Approximate values from a learned model for possibly hypothetical materials (not first-principles results)

ML-r²SCAN+rVV10 run on columbite CaNb₂O₆(100) on a rhombohedral CuAlO₂(011̄2) substrate finished: minimum interfacial distance = 2.05 Å
ML-r²SCAN+rVV10 run on tetragonal KInTe₂(110) on a cubic BP(111)B substrate finished: minimum interfacial distance = 2.55 Å
ML-r²SCAN+rVV10 run on Pm-3m Fe4N(111) on P63/mmc Ru(10-11), fit 4 finished: minimum interfacial distance = 2.40 Å
ML-r²SCAN+rVV10 run on tetragonal Sn(100) on a hexagonal Ru(0001) substrate finished: minimum interfacial distance = 2.67 Å
ML-r²SCAN+rVV10 run on tetragonal TeO₂(110) on a triclinic Bi₄O₇(010) substrate finished: minimum interfacial distance = 2.16 Å
ML-r²SCAN+rVV10 run on orthorhombic CaSO₄(010) on an orthorhombic TiSi(110) substrate, coincidence cell 3 finished: minimum interfacial distance = 2.11 Å
ML-r²SCAN+rVV10 run on cubic CaS(100) on a cubic ZnS(110) substrate finished: minimum interfacial distance = 2.46 Å
ML-r²SCAN+rVV10 run on tetragonal Cu₂ZnGeSe₄(001) on a tetragonal Sr₂TiO₄(001) substrate finished: minimum interfacial distance = 1.89 Å
ML-r²SCAN+rVV10 run on Fm-3m GeTe(100) on F-43m ZnSe(100) finished: minimum interfacial distance = 2.63 Å
ML-r²SCAN+rVV10 run on P6222 NbSi2(0001) on Im-3m Ta(110) finished: minimum interfacial distance = 2.55 Å
ML-r²SCAN+rVV10 run on F-43m ZnS(110) on Ima2 Ca2Al2O5(010) finished: minimum interfacial distance = 1.94 Å
ML-r²SCAN+rVV10 run on δ-NbN(100) on a rhombohedral Ca₂Pt₃O₈(0001) substrate finished: minimum interfacial distance = 1.98 Å
ML-r²SCAN+rVV10 run on L10 MnPt(110) on a monoclinic BiVO₄(010) substrate finished: minimum interfacial distance = 1.94 Å
ML-r²SCAN+rVV10 run on tetragonal ZnSnAs₂(100) on a hexagonal Ru(101̄0) substrate finished: minimum interfacial distance = 2.37 Å
ML-r²SCAN+rVV10 run on sodalite-type Ca₄Al₆O₁₃(100) on a cubic GaAs(100) substrate finished: minimum interfacial distance = 1.88 Å
ML-r²SCAN+rVV10 run on Fd-3m LaRu2(100) on Pa-3 PdAs2(100) finished: minimum interfacial distance = 2.39 Å